Sc3SbN [Cm], (001) slab
functional: ML-RPBE
hydrogen adsorption energy calculated with the RPBE functional: -0.96 eV